## P63/mmc MoSe2(0001) on P42/mmc PtS(101)
ML-r2SCAN+rVV10 results
interface dipole Δ: -0.60 eV

## CuAlO2 (10-10) [P6_3/mmc] on top of La3TaO7 (100) [Cmcm]
ML-r2SCAN+rVV10 results
interface dipole Δ: 1.31 eV

## Fm-3m Au(110) on P63mc AlN(10-10)
ML-r2SCAN+rVV10 results
interface dipole Δ: 0.53 eV

## LaS (100) [Fm-3m] on top of LiRhO2 (10-14) [R-3m]
ML-r2SCAN+rVV10 results
interface dipole Δ: -1.52 eV

## Co2AlSi2 (0001) [P-3m1] on top of SrHCl (001) [P4/nmm]
ML-r2SCAN+rVV10 results
interface dipole Δ: 0.49 eV

## LaMg2 (100) [Fd-3m] on top of BaI2 (100) [Pnma]
ML-r2SCAN+rVV10 results
interface dipole Δ: -0.44 eV

## KMgF3 (110) [Pm-3m] on top of ZrS2 (0001) [P-3m1]
ML-r2SCAN+rVV10 results
interface dipole Δ: 0.04 eV

## Fm-3m Li2O(111) on P63/mmc AgCoO2(0001)
ML-r2SCAN+rVV10 results
interface dipole Δ: -2.20 eV

## HgIn (01-12) [R-3m] on top of Ba2SnO4 (001) [I4/mmm]
ML-r2SCAN+rVV10 results
interface dipole Δ: 2.41 eV

## BiVO4 (010) [C2/c] on top of Ca3Ti2O7 (110) [Cmc2_1]
ML-r2SCAN+rVV10 results
interface dipole Δ: 1.33 eV

## ThRh3 (111) [Pm-3m] on top of CaI2 (0001) [P-3m1]
ML-r2SCAN+rVV10 results
interface dipole Δ: 0.75 eV

## F-43m GaSb(110) on Cmc21 Si2N2O(110)
ML-r2SCAN+rVV10 results
interface dipole Δ: -0.79 eV